Machine-learning estimates, not calculations

{"formula": "P42/m La2Pd2O5(100) on P-3m1 SnSe2(0001)", "xc": "surrogate r2SCAN+rVV10", "work of separation [J/m²]": 0.45}
{"formula": "F-43m CuCl(100) on R-3 La4Ti3O12(10-14)", "xc": "surrogate r2SCAN+rVV10", "work of separation [J/m²]": 0.93}
{"formula": "Fd-3m LaNi2(100) on Im-3m Li(110)", "xc": "surrogate r2SCAN+rVV10", "work of separation [J/m²]": 1.52}
{"formula": "Tm (0001) deposited on ZrNi₃ (101̄0)", "xc": "surrogate r2SCAN+rVV10", "work of separation [J/m²]": 3.94}
{"formula": "YPt₃ (110) deposited on Pt₂Si (112)", "xc": "surrogate r2SCAN+rVV10", "work of separation [J/m²]": 4.34}
{"formula": "Pa-3 PdAs2(100) on Im-3m Mo(110)", "xc": "surrogate r2SCAN+rVV10", "work of separation [J/m²]": 3.45}
{"formula": "InP (100) deposited on MgSe (100)", "xc": "surrogate r2SCAN+rVV10", "work of separation [J/m²]": 0.46}
{"formula": "R-3m PdCoO2(0001) on Pm-3m YZn(100)", "xc": "surrogate r2SCAN+rVV10", "work of separation [J/m²]": 6.22}
{"formula": "trigonal La₂O₃ (0001) deposited on CuBS₂ (110)", "xc": "surrogate r2SCAN+rVV10", "work of separation [J/m²]": 0.68}
{"formula": "NdS (100) deposited on Ti₄O₅ (100)", "xc": "surrogate r2SCAN+rVV10", "work of separation [J/m²]": 1.69}
{"formula": "Pnma IrGe(001) on P21/c Pd7Se2(10-1)", "xc": "surrogate r2SCAN+rVV10", "work of separation [J/m²]": 3.01}
{"formula": "Ni (111) deposited on ZrGe₂ (010)", "xc": "surrogate r2SCAN+rVV10", "work of separation [J/m²]": 3.73}
{"formula": "AgCl (110) deposited on ZrSe₃ (001)", "xc": "surrogate r2SCAN+rVV10", "work of separation [J/m²]": 0.59}
{"formula": "SrMg₂Sb₂ (0001) deposited on CaMg₂Bi₂ (0001)", "xc": "surrogate r2SCAN+rVV10", "work of separation [J/m²]": 1.29}
{"formula": "V (110) on a SrO (001) (rock salt type) substrate", "xc": "surrogate r2SCAN+rVV10", "remark": "this method failed a lab check: a work of adhesion's change between two substrates", "work of separation [J/m²]": 1.3}
{"formula": "ZnGeO₃ (0001) deposited on ε-GaSe (0001)", "xc": "surrogate r2SCAN+rVV10", "work of separation [J/m²]": 0.39}
{"formula": "ZrCoBi (110) deposited on GaO₂H (100)", "xc": "surrogate r2SCAN+rVV10", "work of separation [J/m²]": 0.7}
{"formula": "P63/mmc Ta3AlC2(0001) on P63/mmc Zr(0001)", "xc": "surrogate r2SCAN+rVV10", "work of separation [J/m²]": 4.49}
{"formula": "SrGa₄ (101) deposited on Zr₂InN (0001)", "xc": "surrogate r2SCAN+rVV10", "work of separation [J/m²]": 3.16}
{"formula": "TiAl (101) on an IrSi (011) (MnP type) substrate", "xc": "surrogate r2SCAN+rVV10", "remark": "this method has passed no lab check, and failed one on pairs that react", "work of separation [J/m²]": 3.44}
{"formula": "HfIr₃ (100) deposited on ZnSnP₂ (100)", "xc": "surrogate r2SCAN+rVV10", "remark": "this method failed a lab check: work of separation", "work of separation [J/m²]": 3.72}
{"formula": "Nb (100) deposited on Al (111)", "xc": "surrogate r2SCAN+rVV10", "work of separation [J/m²]": 3.7}
{"formula": "TiO₂ (101) (I4₁/amd) deposited on MgSc₂S₄ (110)", "xc": "surrogate r2SCAN+rVV10", "work of separation [J/m²]": 0.8}
{"formula": "SiTe₂ (101̄0) deposited on Ti₃B₄ (001)", "xc": "surrogate r2SCAN+rVV10", "work of separation [J/m²]": 2.4}
{"formula": "Cmcm CsCuO(110) on P63mc AlN(10-10)", "xc": "surrogate r2SCAN+rVV10", "work of separation [J/m²]": 0.73}
{"formula": "PdCoO₂ (011̄2) deposited on rhombohedral BaTiO₃ (112̄0)", "xc": "surrogate r2SCAN+rVV10", "remark": "this method failed a lab check: work of separation", "work of separation [J/m²]": 0.95}
{"formula": "VIr₃ (111) deposited on TiSb₂ (101)", "xc": "surrogate r2SCAN+rVV10", "work of separation [J/m²]": 3.09}
{"formula": "Fm-3m LuS(100) on Cmcm TiSi2(010)", "xc": "surrogate r2SCAN+rVV10", "work of separation [J/m²]": 2.06}
{"formula": "Ti₂GaC (101̄0) deposited on ScVO₄ (100)", "xc": "surrogate r2SCAN+rVV10", "remark": "this method failed a lab check: work of separation", "work of separation [J/m²]": 1.19}
{"formula": "Fm-3m Cu(100) on P-3m1 BaMg2As2(0001)", "xc": "surrogate r2SCAN+rVV10", "remark": "this method failed a lab check: work of separation", "work of separation [J/m²]": 1.46}
{"formula": "Au (100) deposited on TbMg (100)", "xc": "surrogate r2SCAN+rVV10", "work of separation [J/m²]": 3.38}
{"formula": "V₃B₄ (001) deposited on V₃B₂ (100)", "xc": "surrogate r2SCAN+rVV10", "work of separation [J/m²]": 6.25}